Surrogate-model predictions

formula  method  remark  work of separation (WoS) [J m⁻²]
monoclinic Ni3Sn4(20-1)/hexagonal PbI2(0001) interface  ML-r2SCAN+rVV10  this method failed a lab check: work of separation  0.33
hexagonal Tm(10-11)/cubic Nb(110) interface  ML-r2SCAN+rVV10  -  3.03
cubic CoCr2O4(100)/cubic InP(100) interface  ML-r2SCAN+rVV10  -  2.32
tetragonal NiF2(100)/tetragonal PrOI(001) interface  ML-r2SCAN+rVV10  -  0.23